These calculated values have been blurred a little, so none is exact

HfO2 (Pca21), complex of a Mg atom occupying a Hf site and a Ta_Hf substitution by approximate HSE06 (remark: some electrons of Mg_Hf–Ta_Hf(-5) may be the host's own; Mg_Hf–Ta_Hf(-5) may not be converged; some electrons of Ta_Hf(-3) may be the host's own) -> binding energy of the pair in charge state -5 -0.76 eV